Formula  Theory  Remark  Conduction band discontinuity ΔE$_{c}$ (positive if higher in β-Al$_{1.25}$Ga$_{0.75}$O$_{3}$) [eV]
β-Al1.5In0.25Ga0.25O3/β-Al1.25Ga0.75O3 on β-Al0.75In0.5Ga0.75O3(001)  an ML model of a dielectric-dependent hybrid+SOC  this method failed a lab check  0.17